Estimated by a model fitted to DFT

With ML-predicted r2SCAN, we obtain for interstitial Fe atoms, q = +2 in ZnTe (zinc-blende) an energy barrier for diffusion (excluding formation) of 0.66 eV.

With ML-HSE06, we obtain for interstitial Mn diffusion in Si in Fd-3m (diamond-cubic, charge +2) a migration barrier of 0.84 eV.

Calculations on interstitial Sb in charge state +5 in Sc2O3 in Ia-3 (bixbyite) with estimated HSE06 yield an energy barrier for diffusion (excluding formation) of 2.49 eV.

With ML-predicted r2SCAN, we obtain for the Co interstitial carrying total charge +3 in SnO (tetragonal) a migration enthalpy of 1.06 eV.

With ML-estimated r2SCAN, we obtain for the interstitial C atom in the 0 charge state in In2O3 in Ia-3 (bixbyite) a hopping barrier for long-range diffusion of 2.15 eV.

With ML-HSE06, we obtain for P migration by the interstitial mechanism in InGaZnO4 in P2/m (ordered crystalline, charge +3) a diffusion barrier of 1.72 eV.

With estimated r2SCAN, we obtain for the Hf interstitial, q = +2 in GaAs (zinc-blende) an energy barrier for diffusion (excluding formation) of 1.74 eV.

With estimated r2SCAN, we obtain for diffusing Ga interstitials in charge state 0 in α-quartz SiO2 a migration barrier of 0.47 eV.